Surrogate-model predictions

At the ML-r2SCAN+rVV10 level, SrNbO<sub>3</sub> (010) on a TmAu (100) substrate shows a work of separation of 2.46 J/m². At the ML-r2SCAN+rVV10 level, SrPd<sub>5</sub> (10-10) on a NdGa<sub>2</sub> (0001) substrate shows a work of separation of 3.93 J/m². According to ML-r2SCAN+rVV10, I4mm Pb2ZrTiO6(110) [perovskite (100)] on Fd-3m C(100) has a work of separation of 2.4 J/m². According to ML-r2SCAN+rVV10, ErNiSb (110) on a FeSi (110) substrate has a work of separation of 3.1 J/m². At the ML-r2SCAN+rVV10 level, P4/mmm FePt(001) on P63/mcm Hf5Ge3(10-10) shows a work of separation of 4.74 J/m². According to ML-r2SCAN+rVV10, FePd (001) on a BeS (100) substrate (remark: this method failed a lab check: work of separation) has a work of separation of 2.03 J/m². At the ML-r2SCAN+rVV10 level, P6/mmm AlB2(10-11) on Fm-3m Ca(100) shows a work of separation of 1.94 J/m². According to ML-r2SCAN+rVV10, Im-3m Fe(110) on R-3c LaAlO3(01-12) (remark: this method failed a lab check: work of separation) has a work of separation of 1.48 J/m². At the ML-r2SCAN+rVV10 level, V<sub>8</sub>N (100) on a Ti<sub>5</sub>Se<sub>4</sub> (100) substrate shows a work of separation of 2.34 J/m². At the ML-r2SCAN+rVV10 level, Ta<sub>5</sub>Si<sub>3</sub> (110) on a hexagonal CdSe (11-20) substrate (remark: this method failed a lab check: work of separation) shows a work of separation of 2.18 J/m². According to ML-r2SCAN+rVV10, Pt<sub>2</sub>B (10-10) on a CoGa (110) substrate has a work of separation of 3.25 J/m². According to ML-r2SCAN+rVV10, SrCl<sub>2</sub> (110) on a Ba<sub>3</sub>As<sub>14</sub> (010) substrate has a work of separation of 0.36 J/m². According to ML-r2SCAN+rVV10, V<sub>5</sub>Si<sub>3</sub> (101) on an Os (0001) substrate has a work of separation of 5.61 J/m². At the ML-r2SCAN+rVV10 level, cubic La (111) on a CoSi<sub>2</sub> (111) substrate shows a work of separation of 3.76 J/m². According to ML-r2SCAN+rVV10, SrTl (110) on a tetragonal BaTiO<sub>3</sub> (100) substrate (remark: this method failed a lab check: work of separation) has a work of separation of 1.71 J/m². According to ML-r2SCAN+rVV10, F-43m CuI(110) on P4/nmm NdOCl(001) has a work of separation of 0.21 J/m². At the ML-r2SCAN+rVV10 level, VRh3(100)/barium hexafluorostannate (10-10) (remark: this method failed a lab check: work of separation) shows a work of separation of 0.63 J/m². According to ML-r2SCAN+rVV10, W<sub>5</sub>Si<sub>3</sub> (110) on an IrO<sub>2</sub> (101) substrate has a work of separation of 3.92 J/m². According to ML-r2SCAN+rVV10, KAs (001) on a Ca<sub>2</sub>Si (100) substrate has a work of separation of 0.68 J/m². According to ML-r2SCAN+rVV10, P63/mmc Hf(10-10) on P63/mmc Nd(0001) has a work of separation of 2.66 J/m². At the ML-r2SCAN+rVV10 level, YAg (100) on a Dy (0001) substrate shows a work of separation of 2.31 J/m². According to ML-r2SCAN+rVV10, KH (100) on a CdF<sub>2</sub> (111) substrate has a work of separation of 0.45 J/m². At the ML-r2SCAN+rVV10 level, LaPb<sub>3</sub> (110) on a LaCu<sub>2</sub> (10-11) substrate shows a work of separation of 1.62 J/m². According to ML-r2SCAN+rVV10, P63/mmc Ti(0001) on I-42d CuInS2(101) (remark: this method failed a lab check: work of separation) has a work of separation of 3.09 J/m². According to ML-r2SCAN+rVV10, CaZn<sub>2</sub>As<sub>2</sub> (0001) on a CsO (010) substrate has a work of separation of 0.78 J/m². According to ML-r2SCAN+rVV10, TiSi<sub>2</sub> (001) (Cmcm) on a K<sub>2</sub>PtS<sub>2</sub> (011) substrate (remark: this method failed a lab check: work of separation) has a work of separation of 0.49 J/m². According to ML-r2SCAN+rVV10, HoTl (100) on a Sr<sub>3</sub>Sn<sub>2</sub>O<sub>7</sub> (100) substrate (remark: this method failed a lab check: work of separation) has a work of separation of 1.7 J/m². At the ML-r2SCAN+rVV10 level, Pm-3m Ti3AlC(110) on Im-3m Fe(100) shows a work of separation of 5.08 J/m². According to ML-r2SCAN+rVV10, Hf<sub>3</sub>Si<sub>2</sub> (111) on a MnIr (112) substrate has a work of separation of 4.02 J/m². According to ML-r2SCAN+rVV10, Cr<sub>3</sub>C<sub>2</sub> (001) on a SrGa<sub>4</sub> (101) substrate has a work of separation of 2.97 J/m². According to ML-r2SCAN+rVV10, I4/m Zr5Te4(100) on Fdd2 Sr3P4(010) (remark: this method failed a lab check: work of separation) has a work of separation of 0.66 J/m². At the ML-r2SCAN+rVV10 level, Hf(0001) on NaF(110) (rock salt structure) (remark: this method failed a lab check: a work of adhesion's change between two substrates) shows a work of separation of 0.93 J/m².